Source of all values: a machine-learned model estimating the named method's output, not calculations or measurements. Some random noise has been added.

The value we adopt for the estimated HSE06 interstitial-to-cluster binding energy of a vacancy decorated with four B on adjacent substitutional sites in germanium after capturing the Ru interstitial (remark: all defects neutral) is 3.9 eV.
With estimated r2SCAN, the interfacial dopant segregation energy for substitutional Be on the Si site at the junction of amorphous Ta0.7Ga0.3O2.2 and Si(001) (remark: an idealized interface; a learned potential made the glass) is about -2.8 eV.
The estimated r2SCAN number for the bulk-to-interface segregation energy of an extra Au atom between lattice sites in the interfacial region of HfSi2/Ge(001) (remark: an idealized interface) is about -3.54 eV.
The relaxed work of separation (cost per unit area of detaching the film, with the impurity on the more favourable face) that estimated r2SCAN+rVV10 assigns to Mg(0001)/W-ended WC(0001) (tungsten carbide structure) with O at 13.7 atoms per nm² between film and substrate (remark: this method has passed no lab check, and failed one on pairs that react) is about 1.3 J/m².
Estimated HSE06 puts the stepwise interstitial binding energy for the defect in Ge (Fd-3m) made by adding the Ru interstitial to the vacancy-centred SV cluster (remark: all defects neutral) at 3.6 eV.
The defect-defect binding energy obtained with estimated HSE06 for Ti on the B sublattice directly beside an extra H atom between lattice sites in bulk hexagonal BN (remark: all defects neutral) is about 2.36 eV.
At the estimated HSE06 level, the attachment energy (one extra neutral interstitial joining a neutral cluster, positive if bound) for the complex formed when an extra Mo atom between lattice sites joins a single In2V defect in germanium is about 1.8 eV.
This section concerns Ru on the Ge sublattice immediately neighbouring Au substituting for Si in SiGe (remark: all defects neutral), whose pairwise binding energy in estimated HSE06 is 0.83 eV.
According to estimated HSE06, the binding energy (neutral pair relative to its separate neutral parts, positive if bound) for a single Cl interstitial as a nearest neighbour of Mn on the B sublattice in zinc-blende BAs equals 1.6 eV.
